Output of a DFT surrogate for known or invented materials (not first-principles results):

We ran ML-r2SCAN+rVV10 on non-crystalline Sn0.37Si0.27In0.23Ga0.13O1.82 (remark: a learned potential made the glass) and found that its formation energy relative to the pure elements is -2.1 eV atom⁻¹.
We ran ML-r2SCAN+rVV10 on non-crystalline K0.85Si0.15O0.725 (remark: a learned potential made the glass) and found that its formation energy relative to the pure elements is -2.0 eV atom⁻¹.